{"formula": "BeCdZn2O4", "sg": "Pmn21", "case": "(100) surface", "xc": "ML-r2SCAN", "E_vac − E_VBM [eV]": 6.09}
{"formula": "ReB2 on Ge(001)", "xc": "ML-r2SCAN with HSE06 band edges", "remark": "this method failed a lab check", "φ_Bn [eV]": 0.56}